Estimates from a network trained on simulations for real and hypothetical materials (not calculations).

amorphous In41N31H20Co8 at 2.801 g/cm³; ML-r2SCAN+rVV10 (remark: a learned potential made the glass); energy of formation from the elements 0.00 eV atom⁻¹
non-crystalline Si0.57Y0.43Ox; ML-hybrid DFT (HSE06) (remark: a learned potential made the glass); predicted gap with tail states 5.75 eV